ML estimates for known or invented materials (not calculations)

## KRbZn2Cu2Te4 [P21/c], (010) surface
an ML model of the study of adsorption in HSE06 (starting from r2SCAN's structures) results
F adsorption energy (HSE06): 0.1 eV